Machine-learning estimates, not calculations

When a NiSb2(010) (Pnnm)/Ir(100) (Fm-3m) junction is calculated with ML-r²SCAN+rVV10, the W_sep is 2.93 J/m². When a NbP(001) (I41md)/Nb3Pt(100) (Pm-3n) junction is calculated with ML-r²SCAN+rVV10, the W_sep is 4.79 J/m². When a La(111) coating on Sn-terminated Ti2SnC(0001) (211 MAX structure) is calculated with ML-r²SCAN+rVV10 (remark: this method has passed no lab check, and failed one on pairs that react), the W_sep is 2.67 J/m². We ran ML-r²SCAN+rVV10 on Fd-3m PrMg2(110) on R-3m RbSmO2(0001) (remark: this method failed a lab check: work of separation) and found that its W_sep is 0.25 J/m². We ran ML-r²SCAN+rVV10 on a ScPt(110) (Pm-3m)/Zr5Al3C(10-10) (P63/mcm) junction and found that its W_sep is 3.21 J/m². When a Cd(0001) coating on TiSi2(001) (C49 structure) is calculated with ML-r²SCAN+rVV10 (remark: this method has passed no lab check, and failed one on pairs that react), the W_sep is 1.29 J/m². We ran ML-r²SCAN+rVV10 on Pm-3m TmMg(100) on Fm-3m Yb(110) and found that its W_sep is 1.87 J/m². We ran ML-r²SCAN+rVV10 on Pb(111) on Sr-ended SrHfO3(010) (orthorhombic perovskite structure) (remark: this method failed a lab check: a work of adhesion's change between two substrates) and found that its W_sep is 0.57 J/m². When a BaAu2P4(001) (Fddd)/ZrO2(100) (P42/nmc) junction is calculated with ML-r²SCAN+rVV10, the W_sep is 1.04 J/m². When a HoTl(100) (Pm-3m)/Al(100) (Fm-3m) junction is calculated with ML-r²SCAN+rVV10, the W_sep is 2.32 J/m². We ran ML-r²SCAN+rVV10 on a PaOBr3(10-1) (C2/m)/NaInS2(10-14) (R-3m) junction and found that its W_sep is 0.22 J/m². When I4/mcm Ta2Si(211) on P-6m2 WN(10-10) is calculated with ML-r²SCAN+rVV10, the W_sep is 3.1 J/m². We ran ML-r²SCAN+rVV10 on a Pa(110) (I4/mmm)/CaZnF4(101) (I41/a) junction (remark: this method failed a lab check: work of separation) and found that its W_sep is 2.68 J/m². We ran ML-r²SCAN+rVV10 on Pm-3m YMg(100) on P-421c Pd4Se(110) and found that its W_sep is 4.71 J/m². When a Mg(0001) (P63/mmc)/Ti6Ge5(010) (Ibam) junction is calculated with ML-r²SCAN+rVV10, the W_sep is 1.74 J/m². When an Y2C(0001) (R-3m)/Mo3Ga(111) (Pm-3n) junction is calculated with ML-r²SCAN+rVV10, the W_sep is 2.95 J/m².